Calculated results with some random noise added

approximate HSE06 gives tin migration by the vacancy mechanism in Si [Fd-3m] (diamond-cubic, on Si's site, paired with a vacancy of Si, charge 0) (remark: In r2SCAN, at the lowest form, the triplet lies only +0.04 eV from the closed shell before it relaxes, and it has a path only in the smaller cell) a kinetic barrier to long-range diffusion (in all three dimensions) of 2.04 eV.
approximate HSE06 gives the B_C-O_i complex in 4H-SiC a E_B (neutral) of 1.3 eV.
approximate HSE06 predicts that C on Si's site next to a vacancy of Si in α-quartz SiO2 (remark: C_Si–v_Si(-3) may not be converged; C_Si–v_Si(-4) may not be converged; C_Si–v_Si can rearrange into a lower defect) has a -3/-4 thermodynamic level (from VBM) of 5.54 eV.
approximate HSE06 predicts that C in place of one Si atom beside B replacing a Si atom in SiGe, ordered as zinc blende (the real alloy is random) (remark: B_Si–C_Si(-1) can rearrange into a lower defect; B_Si(-1) can rearrange into a lower defect; C_Si(0) can rearrange into a lower defect) has a E_B (neutral) of -0.04 eV.
approximate HSE06 gives W on Hf's site next to a vacancy of Hf in m-HfO2 (remark: the host may rearrange around W_Hf–v_Hf(+1); W_Hf–v_Hf can rearrange into a lower defect; the host may rearrange around v_Hf(-1)) an energy released by the reaction W_Hf(+2) + v_Hf(-1) → W_Hf–v_Hf(+1) of 1.08 eV.
approximate HSE06 predicts that the first-neighbour pair formed by substitutional N on the O site and substitutional S on the O site in monoclinic Ga2O3 has a binding energy (positive if they attract) (N_O(+1) + S_O(0) → N_O–S_O(+1)) of 1.92 eV.
approximate HSE06 predicts that Mg at an Al site in alpha-Al2O3 [R-3c] has a ε(0/-1) measured down from the conduction band edge of 7.34 eV.
approximate HSE06 predicts that Ag migration by the interstitial mechanism in YF3 [Pnma] (orthorhombic, charge 0, unpaired electrons: 1) has a kinetic barrier to long-range diffusion (along [0 1 0]) of 0.38 eV.